Rough figures, taken from calculations and perturbed at random

When a Si_Hf-Ti_Hf pair in baddeleyite-type hafnium oxide is calculated with approximate hybrid DFT (HSE06), the complex binding energy for neutral pair from neutral constituents (energy cost of separating the pair) is 0.94 eV.

When Be on Si's site next to P on C's site in 4H-SiC (space group P63mc) is calculated with approximate hybrid DFT (HSE06), the (0/-1) level relative to the valence band maximum is 0.69 eV.